{"compound": "In0.5Ga0.5P/In0.5625Al0.4375P on ZnS0.5Se0.5(001)", "method": "ML-HSE06+SOC", "remark": "this method failed a lab check", "VBO (first layer − the second layer) [eV]": 0.20}
{"compound": "PuCdIn₂Bi₂O₁₈", "space_group": "C2/m, No. 12", "method": "ML-r2SCAN+rVV10", "ΔH_f [eV per atom]": -1.17}
{"compound": "amorphous Hf0.7Zn0.3O1.7 on monolayer WS2", "method": "ML-r2SCAN with hybrid band edges", "remark": "a learned potential made the glass; this method failed a lab check", "CBO (insulator − the semiconductor) [eV]": 1.79}
{"compound": "barium thiosilicate (Ba₂SiS₄)", "space_group": "P2₁/m, No. 11", "system": "(010) slab", "method": "ML-r2SCAN+rVV10", "surface energy γ [J m⁻²]": 0.45}
{"compound": "crystalline V₃NbC₄ electrode on a-HfSiO₄", "method": "ML-DFT (r2SCAN)", "remark": "a learned potential made the glass; this method failed a lab check", "effective work function of the metal on the dielectric [eV]": 4.63}
{"compound": "Y₄P₆N₁₂Te", "space_group": "P1̄, No. 2", "system": "(201̄) slab", "method": "ML-DFT (r2SCAN)", "VBM depth below vacuum [eV]": 5.06}
{"compound": "InₓAl₁₋ₓAs (x = 0.4375)/Cd₀.₉₃₇₅Mg₀.₀₆₂₅S₀.₇₅Te₀.₂₅ heterojunction, coherently strained to (110)-oriented InP", "method": "ML-HSE06+SOC", "remark": "this method failed a lab check", "VBO (first layer − the second layer) [eV]": 0.47}
{"compound": "a-SiO₂/(Mo,Pb)O_x/a-HfO₂ (Mo:Pb = 75:25 in the interlayer)", "method": "ML-DFT (r2SCAN)", "remark": "a learned potential made the glass; this method failed a lab check; the HfO2 is largely crystalline", "threshold voltage shift [V]": -0.473}
{"compound": "La₀.₅Bi₀.₅Sc₀.₅Y₀.₅O₃/LaₓBi₁₋ₓLuO₃ (x = 0.5) heterojunction, coherently strained to (001)-oriented BaSnO₃", "method": "an ML model of a dielectric-dependent hybrid+SOC", "remark": "this method failed a lab check", "VBO (first layer − the second layer) [eV]": -0.18}
{"compound": "glassy germanium-antimony-tellurium-selenium (17 at.% Ge, 27 at.% Sb, 42 at.% Te and 14 at.% Se)", "method": "ML-r2SCAN with HSE06's shift", "remark": "a learned potential made the glass; this method failed a lab check", "predicted E_g (Tauc) [eV]": 0.66}
{"compound": "La₃CuSnSe₇", "space_group": "P6₃, No. 173", "system": "antisite La on the Sn sublattice", "method": "ML-r2SCAN+rVV10 with HSE06 band edges", "remark": "further charges may be stable", "(0/-1) charge transition level above the VBM [eV]": 0.25}
{"compound": "Y₃HfGa₂P₄O₁₈", "space_group": "P1̄, No. 2", "method": "ML-DFT (r2SCAN)", "static relative permittivity": 12.6}
{"compound": "glassy Si₂₁.₅Ta₁₀.₁O₆₈.₄", "method": "ML-hybrid DFT (HSE06)", "remark": "a learned potential made the glass", "predicted band gap E_g including band-tail states [eV]": 5.30}
{"compound": "CsCl-type LiTl(110)/cubic SrCl₂(111) Schottky contact", "method": "ML-r2SCAN+rVV10 with HSE06 band edges", "remark": "this method failed a lab check", "Φ_Bn [eV]": 1.85}
{"compound": "double-layer Ti₂TeS₂", "method": "ML-r2SCAN+rVV10", "remark": "this method failed a lab check", "work of adhesion [J m⁻²]": 0.342}
{"compound": "RuAl(110) on Ti-ended Ti2AlN(0001) (211 MAX structure)", "method": "ML-r2SCAN+rVV10", "remark": "this method failed a lab check", "interfacial work of separation [J m⁻²]": 5.35}
{"compound": "Cu(Mg) alloy at 850 K", "method": "ML-DFT (r2SCAN)", "free energy change per solute atom on segregation from the bulk to grain boundaries [eV]": -0.44}
{"compound": "Ba2HoBiO6", "space_group": "R-3", "method": "ML-r2SCANh", "static relative permittivity": 23.0}
{"compound": "Na₂NiRh₂S₆", "space_group": "R3m, No. 160", "system": "neutral Ni monovacancy, Ni-rich", "method": "ML-r2SCAN+rVV10", "E_form [eV]": 2.42}
{"compound": "pyrite-type PdAs₂(111)/hexagonal CdS(0001)A Schottky contact", "method": "ML-r2SCAN+rVV10 with HSE06 band edges", "remark": "this method failed a lab check", "Φ_Bn [eV]": 0.53}
{"compound": "La3Cu4Zn7", "space_group": "C2/m", "system": "(31-1) surface", "method": "ML-DFT (r2SCAN)", "surface energy γ [J m⁻²]": 1.05}
{"compound": "Ti₃Ta₃Sb₂", "space_group": "R32, No. 155", "method": "ML-DFT (r2SCAN)", "ħω_p [eV]": 3.14}
{"compound": "CsYCr₂O₈", "space_group": "P3̄m1, No. 164", "method": "ML-DFT (r2SCAN)", "predicted band gap [eV]": 2.99}
{"compound": "rhombohedral CaCN₂(112̄0)/rhombohedral GeSb₂Te₄(0001) junction", "method": "ML-r2SCAN+rVV10 with HSE06 band edges", "VBO (film − the substrate) [eV]": -0.73}
{"compound": "crystalline Ti3ZrN4 on amorphous HfSiO4", "method": "ML-DFT (r2SCAN)", "remark": "a learned potential made the glass", "unrelaxed work of separation [J m⁻²]": 1.14}
{"compound": "hexagonal Mo₂GaC(101̄0)/monoclinic Al₂Ge₂O₇(100) Schottky contact", "method": "ML-r2SCAN+rVV10 with HSE06 band edges", "remark": "this method failed a lab check", "Φ_Bn [eV]": 1.53}
{"compound": "CsCuScTe₃", "space_group": "P2₁/m, No. 11", "method": "ML-hybrid DFT (HSE06)", "predicted band gap [eV]": 0.00}
{"compound": "GaAs0.625Sb0.375/Zn0.25Cd0.1875Mg0.5625Se on GaAs(110)", "method": "ML-HSE06+SOC", "remark": "this method failed a lab check", "VBO (first layer − the second layer) [eV]": 1.83}
{"compound": "Cr₃Se₂H₂", "space_group": "C2/m, No. 12", "method": "ML-DFT (r2SCAN)", "shear elastic modulus [GPa]": 34.6}
{"compound": "melt-quenched amorphous indium-platinum-strontium-magnesium (61 at.% In, 24 at.% Pt, 10 at.% Sr and 5 at.% Mg)", "method": "ML-DFT (r2SCAN)", "remark": "a learned potential made the glass", "mass density [g cm⁻³]": 8.14}
{"compound": "BaIn2O4", "space_group": "P21/c", "system": "Sn on In's site", "method": "ML-DD-RSH-CAM", "remark": "further charges may be stable", "(+1/0) charge transition level above the VBM [eV]": 3.82}
{"compound": "Cd₃BeS₄", "space_group": "I4̄2m, No. 121", "method": "ML-DFT (r2SCAN)", "ΔH_f [eV per atom]": -0.89}